Predictions of a model fitted to DFT for materials that may not exist (not calculations)

| compound | symmetry | case | functional | remark | result |
|---|---|---|---|---|---|
| monoclinic Sr4Te2VS | P2/m, #10 | - | ML-hybrid DFT (HSE06) | - | predicted band gap 0.36 eV |
| monoclinic CsY5S8 | C2/m, #12 | - | ML-r²SCAN+rVV10 | - | mean electron mass 0.81 m_e |
| a-Ge-Si-Se-Te (31 at.% Si, 26 at.% Se and 6 at.% Te, balance Ge) | - | - | ML-DFT (r2SCAN) | a learned potential made the glass | static dielectric constant 15.6 |
| junction between ZnSe1−xTex (x = 0.3125) and InxGa1−xP (x = 0.5) on GaSb(001) | - | - | ML-HSE06 with spin–orbit coupling | this method failed a lab check | electron barrier from the first layer into the second -0.27 eV |
| triclinic KRbLa2Bi2Sb6O22 | P-1, #2 | - | ML-hybrid DFT (HSE06) | - | electronic permittivity 3.68 |
| Ti4GeB4N | P63/mmc | - | ML-DFT-PBEsol | - | phonon-limited resistivity at 300 K 36.7 μΩ cm |
| triclinic Zn2SnAs2Pd11 | P1, #1 | - | ML-r²SCAN+rVV10 | - | bulk modulus 164 GPa |
| trigonal CsPdRhF6 | P-31c, #163 | - | ML-DFT (r2SCAN) | - | hole mass 24.9 m_e |
| a-Ta-Pb-O (cation ratio Ta:Pb = 82:18) | - | - | ML-r²SCAN with HSE06's shift | a learned potential made the glass; this method failed a lab check | predicted Tauc gap 4.41 eV |
| amorphous Ga74Sc26 oxide | - | - | ML-r²SCAN+rVV10 | a learned potential made the glass | formation energy -2.46 eV/atom |
| interface between Be3Ru and a-Al2O3, with 7 interfacial O atoms per nm² | - | - | ML-DFT (r2SCAN) | a learned potential made the glass | unrelaxed work of separation 2.98 J/m² |
| tin(101)–1L-WSi2N4 interface | - | - | ML-r²SCAN+rVV10 | - | unrelaxed work of separation 0.29 J/m² |
| Ba0.5Sr0.5Hf0.25Sn0.75O3/SrHf0.25Sn0.75O3 on SrSnO3(001) | - | - | an ML model of a dielectric-dependent hybrid with spin–orbit coupling | this method failed a lab check | hole barrier from the first layer into the second 0.03 eV |
| hexagonal MnZn3 | P63/mmc, #194 | (0001) facet | ML-DFT (r2SCAN) | - | work function 4.45 eV |
| rhombohedral Be6BCl3F12 | R-3m, #166 | - | ML-DFT (r2SCAN) | without LO-TO splitting | top optical phonon 1243 cm-1 |
| cubic Y3Al2B3O12 | Ia-3d, #230 | - | ML-DFT (r2SCAN) | - | shear modulus 123 GPa |
| cubic Y2CoCu5BiSb2 | Pm-3m, #221 | - | ML-DFT (r2SCAN) | - | predicted band gap 0.00 eV |
| MnP4 | P-1 | Te on P's site, in the growth that favours it most | ML-r²SCAN with HSE06 band edges | further charges may be stable | formation energy with Fermi level in mid gap 1.51 eV |
| a-Sc27.4Ta13.5O27.8N31.3 | - | - | ML-DFT (r2SCAN) | a learned potential made the glass | static dielectric constant 25.8 |
| HfZr6Sc4C5N6 | R3m | - | ML-DFT (r2SCAN) | - | phonon-limited resistivity at 300 K 16.9 μΩ cm |
| cubic silver bromide (111)/trigonal AgScSe2(10-14) interface | - | - | ML-r²SCAN+rVV10 | this method failed a lab check | work of separation 0.86 J/m² |
| amorphous titanium aluminum germanium oxide (Ti0.63Al0.28Ge0.09O1.86) | - | - | ML-r²SCAN+rVV10 | a learned potential made the glass | density 3.80 g/cm³ |
| orthorhombic Cs4BeIn6Br12 | Cmcm, #63 | - | ML-hybrid DFT (HSE06) | - | predicted band gap 2.70 eV |
| hexagonal NaBaPdH3 | P63/mmc, #194 | (0001) facet | ML-r²SCAN+rVV10 | - | surface energy 0.47 J/m2 |
| F-43m GaP(110) on R-3m LaSb5O12(10-14) | - | - | ML-r²SCAN+rVV10 with HSE06 band edges | - | valence offset (film less substrate) 2.47 eV |
| monoclinic AgZnBSe3 | P21, #4 | (1 2 0) facet | ML-DFT (r2SCAN) | - | ionization energy 5.70 eV |
| monoclinic Cu2CdSnSe2S2 | C2, #5 | cadmium vacancy | ML-r²SCAN with HSE06 band edges | further charges may be stable | transition level above valence band (0/-1) 0.03 eV |
| C16H12K2O6 | P21/c | (010) surface, from the bulk band edges | ML-hybrid DFT (HSE06) | - | ionization energy 5.97 eV |
| interface between a-Tm0.8Ta0.2O1.7 and indium arsenide | - | - | ML-r²SCAN with hybrid band edges | a learned potential made the glass; this method failed a lab check; 4f levels left out | electron barrier 3.33 eV |
| cubic Ta3Al2C(110)/hexagonal aluminum nitride (11-20) interface, lattice match 2 | - | - | ML-r²SCAN+rVV10 | this method failed a lab check | work of separation 2.39 J/m² |
| tetragonal Sc3AsSe | P4/nmm, #129 | (0 0 1) facet | ML-RPBE | - | adsorption energy of H by RPBE 0.27 eV |
| InF3 | R-3c | interstitial Cu, in the growth that favours it most | ML-r²SCAN with HSE06 band edges | further charges may be stable | formation energy with Fermi level in mid gap -0.91 eV |